# A fitted model's guesses for known or invented materials (not calculations)

* I-42m Cu2HgGeS4(110) on Pm-3m NiAl(110): ML-r2SCAN+rVV10 minimum distance across the interface d_min 2.21 Å
* tetragonal Ni3P(101) on monoclinic Y2Si2O7(010): ML-r2SCAN+rVV10 minimum distance across the interface d_min 1.90 Å
* C2/c SrSiO3(10-1) on R-3m KTbS2(0001): ML-r2SCAN+rVV10 minimum distance across the interface d_min 2.57 Å
* cubic YP(100) on tetragonal CuGaSe2(110): ML-r2SCAN+rVV10 minimum distance across the interface d_min 2.26 Å
* hexagonal ZrB2(10-11) on hexagonal AgCoO2(10-10): ML-r2SCAN+rVV10 minimum distance across the interface d_min 1.44 Å
* cubic RuSi(100) on tetragonal PtS(101): ML-r2SCAN+rVV10 minimum distance across the interface d_min 2.24 Å
* cubic CaO(100) on cubic GeTe(100), coincidence cell 2: ML-r2SCAN+rVV10 minimum distance across the interface d_min 1.97 Å
* cubic RbF(100) on trigonal La2O2Se(0001): ML-r2SCAN+rVV10 minimum distance across the interface d_min 2.58 Å
* Fd-3m ScNi2(110) on Pm-3m Ca3BiN(100): ML-r2SCAN+rVV10 minimum distance across the interface d_min 1.86 Å
* orthorhombic Y4C5(010) on cubic CdS(111)A: ML-r2SCAN+rVV10 minimum distance across the interface d_min 2.31 Å
* I4/m Nb21S8(110) on I-4 ZnAl2Se4(001), fit 2: ML-r2SCAN+rVV10 minimum distance across the interface d_min 2.54 Å
* P4/mbm KAlF4(102) on P63/mmc WSe2(0001): ML-r2SCAN+rVV10 minimum distance across the interface d_min 3.05 Å